- BaGeP$_{2}$S$_{8}$ (space group P$\bar{3}$): ML-r2SCAN+rVV10 electron effective mass m* 0.6 m_0
- CaGeF$_{4}$ (space group C2/c): ML-r2SCAN+U+rVV10 electron effective mass m* 1.0 m_0
- Cs$_{2}$PdIBr$_{3}$ (space group Amm2): ML-r2SCAN+rVV10 electron effective mass m* 0.9 m_0
- CsSbH$_{2}$Cl$_{8}$ (space group P$\bar{3}$c1): ML-r2SCAN+rVV10 electron effective mass m* 2.0 m_0
- Li$_{2}$Ni$_{23}$O$_{24}$ (space group R$\bar{3}$m): ML-r2SCAN+U electron effective mass m* 1.4 m_0
- H$_{3}$B$_{3}$O$_{6}$ (space group P4$_{1}$): ML-r2SCAN+rVV10 electron effective mass m* 0.6 m_0
- RbTl$_{2}$InSe$_{5}$ (space group Pc): ML-r2SCAN+rVV10 electron effective mass m* 0.4 m_0
- K$_{2}$LiIn$_{3}$F$_{12}$ (space group P2$_{1}$/c): ML-r2SCAN meta-GGA electron effective mass m* 0.6 m_0
- Cs4SrMg3F12 (space group R-3m): ML-r2SCAN meta-GGA electron effective mass m* 0.5 m_0
- Sr$_{4}$BiNTe (space group Cmcm): ML-r2SCAN+rVV10 electron effective mass m* 0.3 m_0
- Cs2HgS (space group Fm-3m): ML-r2SCAN+rVV10 electron effective mass m* 0.5 m_0
- FrGdSe$_{2}$ (space group R$\bar{3}$m): ML-r2SCAN+rVV10 electron effective mass m* 0.5 m_0
- BaCa(CO$_{3}$)$_{2}$ (space group P$\bar{1}$): ML-r2SCAN meta-GGA electron effective mass m* 1.4 m_0
- Cs$_{2}$NiFe(CP)$_{6}$ (space group Fm$\bar{3}$m): ML-r2SCAN meta-GGA electron effective mass m* 2.6 m_0
- CaIrO3-type NaNiF$_{3}$: ML-r2SCAN+U electron effective mass m* 10 m_0
- MgGa$_{2}$Te$_{4}$ (space group I$\bar{4}$): ML-r2SCAN+rVV10 electron effective mass m* 0.5 m_0
- B30H39N3O7 (space group P1): ML-r2SCAN+rVV10 electron effective mass m* 9 m_0
- K$_{2}$CdNp$_{3}$O$_{12}$ (space group C2/m): ML-r2SCAN meta-GGA electron effective mass m* 13 m_0
- CsBiO3 (space group R-3): ML-r2SCAN meta-GGA electron effective mass m* 0.5 m_0
- AuOCl (space group R$\bar{3}$): ML-r2SCAN meta-GGA electron effective mass m* 1.5 m_0
- MgGeN$_{2}$ (space group Pmc2$_{1}$): ML-HSE06 with spin-orbit coupling where it matters, over all directions electron effective mass m* 0.26 m_0
- Cs$_{2}$HfTe$_{3}$ (space group P2$_{1}$/c): ML-r2SCAN+rVV10 electron effective mass m* 0.8 m_0
- K$_{2}$Li$_{4}$AsPSe$_{8}$ (space group Pmmm): ML-r2SCAN+rVV10 electron effective mass m* 0.7 m_0
- CaGe$_{7}$N$_{10}$ (space group Pc): ML-r2SCAN meta-GGA electron effective mass m* 0.3 m_0
- Ba3Ga4Hg3S12 (space group Cm): ML-r2SCAN+rVV10 electron effective mass m* 0.3 m_0
- NbO$_{2}$I (space group Cmcm): ML-r2SCAN+rVV10 electron effective mass m* 0.6 m_0
- BaGa2Sb2 (space group Pnma): ML-r2SCAN+rVV10 electron effective mass m* 0.3 m_0
- V$_{3}$FeO$_{2}$F$_{18}$ (space group P$\bar{1}$): ML-r2SCAN+U electron effective mass m* 28 m_0
- NaCaYF$_{6}$·H$_{2}$O (space group C2/c): ML-r2SCAN meta-GGA electron effective mass m* 0.6 m_0
- CsAg$_{2}$RhBr$_{6}$ (space group R$\bar{3}$): ML-r2SCAN+rVV10 electron effective mass m* 2.3 m_0
- Si$_{24}$H$_{12}$B$_{2}$P$_{4}$O$_{4}$ (space group Cm): ML-r2SCAN+rVV10 electron effective mass m* 0.8 m_0
- BaCdO2 (space group Cm): ML-r2SCAN meta-GGA electron effective mass m* 0.4 m_0